Machine-learning estimates, not calculations

Formula & Method & Remark & Result \\
\hline
tetragonal In(101) covered by tetragonal Nb5Ge3(110) & estimated r2SCAN+rVV10 & - & work of interfacial separation 2.37 J m⁻² \\
cubic YB6(110) covered by hexagonal YSi2(10-10) & estimated r2SCAN+rVV10 & - & work of interfacial separation 2.22 J m⁻² \\
rhombohedral B6P(10-11) covered by cubic VN(100) & estimated r2SCAN+rVV10 & this method failed a lab check: work of separation & work of interfacial separation 1.79 J m⁻² \\
cubic NaBr(100) covered by cubic UO3(100) & estimated r2SCAN+rVV10 & - & work of interfacial separation 0.37 J m⁻² \\
orthorhombic SrZnO2(100) covered by cubic ScS(100) & estimated r2SCAN+rVV10 & this method failed a lab check: work of separation & work of interfacial separation 0.81 J m⁻² \\
orthorhombic Cu2SnTe3(101) covered by hexagonal Ru7B3(0001) & estimated r2SCAN+rVV10 & - & work of interfacial separation 2.85 J m⁻² \\
C2/m NbAs2(001) on P-31c Ti6O(10-10) & estimated r2SCAN+rVV10 & - & work of interfacial separation 4.45 J m⁻² \\
I4/mcm Mo5Si3(101) on I41/amd SrCu2O2(100) & estimated r2SCAN+rVV10 & this method failed a lab check: work of separation & work of interfacial separation 2.07 J m⁻² \\
cubic CaO(100) covered by cubic ScSe(100) & estimated r2SCAN+rVV10 & this method failed a lab check: work of separation & work of interfacial separation 0.54 J m⁻² \\
I4/m Nb4N5(100) on P63/mmc Cd(10-10) & estimated r2SCAN+rVV10 & - & work of interfacial separation 1.29 J m⁻² \\
Pca21 PtGeSe(010) on I4/mmm Ba3In2O6(001) & estimated r2SCAN+rVV10 & - & work of interfacial separation 0.45 J m⁻² \\
cubic Rh2P(110) covered by hexagonal MgB2(10-10) & estimated r2SCAN+rVV10 & - & work of interfacial separation 3.55 J m⁻² \\
Rh(001) bonded to SnO2-ended BaSnO3(001) & estimated r2SCAN+rVV10 & this method failed a lab check: a work of adhesion's change between two substrates & work of separation (WoS) 2.28 J m⁻² \\
cubic Ar(100) covered by orthorhombic Pb3O4(100) & estimated r2SCAN+rVV10 & - & work of interfacial separation 0.14 J m⁻² \\
tetragonal Ba3In2O6(001) covered by rhombohedral Sr2NI(0001) & estimated r2SCAN+rVV10 & - & work of interfacial separation 0.16 J m⁻² \\
P4/nmm InBi(102) on P63/m Nb3Te4(10-10) & estimated r2SCAN+rVV10 & - & work of interfacial separation 0.94 J m⁻² \\